Crystal, Space group, Case, Functional, Remark, Result
"GeSn (Sn fraction 0.0625)/SiGe (Ge fraction 0.1875), strained to Si0.25Ge0.75 (001)", -, -, ML-HSE06 + spin-orbit coupling, this method failed a lab check, electron barrier from the first layer into the second -0.54 eV
ScSeCl, "Pmmn, no. 59", -, ML-r2SCAN, -, electronic permittivity by r2SCAN 5.54
ZnSi2O5, "Pbam, no. 55", "(201)-oriented surface, from the bulk band edges", ML-r2SCAN, -, ionization potential 7.78 eV
CdV13SeS16, "P6_3mc, no. 186", phosphorus atom occupying a selenium lattice site, "an ML model of the study of a defect (r2SCAN+rVV10, against HSE06's band edges, with one trapped carrier's self-interaction removed)", further charges may be stable, "defect's formation energy in mid-gap, under the growth that favours it 0.51 eV"
CoWB, "Pnma, no. 62", (001)-oriented surface, ML-RPBE, -, adsorption energy of O by RPBE -1.21 eV
Rh2InTe2, "P6_3/mmc, no. 194", -, ML-r2SCAN+rVV10, -, plasma frequency 4.22 eV
AgTe5O3NH4S, C2, -, ML-r2SCAN+rVV10, -, hole mass 0.75 m_e
Pd2Cr2O7, C2/m, -, ML-r2SCAN+U, without LO-TO splitting, top optical phonon 837 cm⁻¹
non-crystalline 87GeO2-13Li2O (mol%), -, -, ML-r2SCAN+rVV10, a learned potential made the glass, density 3.88 g/cm³
non-crystalline Sb17Te38In45, -, -, ML-r2SCAN+rVV10, a learned potential made the glass, Young's modulus 32.1 GPa
Hf2Ti3O10, Pmn21, "neutral O vacancy, O-rich", ML-r2SCAN+rVV10, -, defect formation energy 5.32 eV
Rh2NiO4, "Fd-3m, no. 227", (111)-oriented surface, ML-r2SCAN, -, surface energy 1.68 J/m²
BaO (100) [Fm-3m] on NaHF2 (01-12) [R-3m], -, -, ML-r2SCAN+rVV10 with HSE06 band edges, -, valence offset (film less substrate) 5.71 eV
PuMgCsS3, "Cmcm, no. 63", -, ML-r2SCAN+rVV10, without LO-TO splitting, top optical phonon 377 cm⁻¹
Th3Ti2Ge3, P63/mcm, (0001) surface, an ML model of the study of adsorption in HSE06+D4 (starting from r2SCAN's structures), -, adsorption energy of N by HSE06+D4 -3.10 eV
TaN (10-11) [P-6m2] grown on Mg2PN3 (100) [Cmc2_1], -, -, ML-r2SCAN+rVV10, this method failed a lab check, work of separation 2.71 J/m²
amorphous As41Sb12Te47, -, -, ML-r2SCAN+rVV10, a learned potential made the glass, density 5.49 g/cm³
non-crystalline Si11As6Sb9Te58S16, -, -, ML-r2SCAN+D3, a learned potential made the glass, predicted gap without tail states 1.18 eV
La4Ca3O9, "R3, no. 146", -, ML-r2SCAN, -, predicted band gap 3.97 eV
LuS2H, "Cmc2_1, no. 36", absolute temperature 300 K, ML-r2SCAN+rVV10, -, isotopically pure lattice thermal conductivity 5.9 W/(m K)
Rh15Sn12Lu10, "C2/m, no. 12", -, ML-r2SCAN, without LO-TO splitting, top optical phonon 233 cm⁻¹
Fe6TeO12, "R-3, no. 148", "(11-20)-oriented surface, from the bulk band edges", ML-HSE06, -, ionization potential 6.99 eV
amorphous Sn54Mo35C11 oxide, -, -, ML-r2SCAN with HSE06's shift, a learned potential made the glass; this method failed a lab check, predicted Tauc gap 3.62 eV
AuAgF4, "I4/mcm, no. 140", "bromine atom occupying a fluorine lattice site, at the allowed chemical potentials that minimize its formation energy", ML-r2SCAN with HSE06 band edges, further charges may be stable, formation energy with Fermi level in mid gap 1.11 eV
ScNiGa2/InP (100), -, -, ML-r2SCAN with HSE06 band edges, this method failed a lab check, electron barrier 0.20 eV
"GeSn (Sn fraction 0.03125)/GaAsP (P fraction 0.125), strained to Ge (001)", -, -, ML-HSE06 + spin-orbit coupling, this method failed a lab check, electron barrier from the first layer into the second 0.09 eV
non-crystalline Si0.66Sr0.17La0.17O1.004N0.494, -, -, an ML model of a learned potential, -, density 3.76 g/cm³
La2O2S (0001) [P-3m1] on Ca3GeO (110) [Imma], -, -, ML-r2SCAN+rVV10 with HSE06 band edges, -, valence offset (film less substrate) -3.64 eV
SnBi2AgSe4, "P2/m, no. 10", -, ML-r2SCAN+rVV10, -, energy of formation -0.28 eV per atom
Ra10Sb3N3F2, "P-42m, no. 111", -, ML-r2SCAN+rVV10, -, mean electron mass 0.33 electron masses
non-crystalline 30.2Al2O3-24.8Y2O3-45SiO2 (mol%), -, -, ML-r2SCAN+rVV10, a learned potential made the glass, density 3.65 g/cm³
Pd2AuSi4, R-3m, -, ML-r2SCAN, -, energy of formation -0.18 eV per atom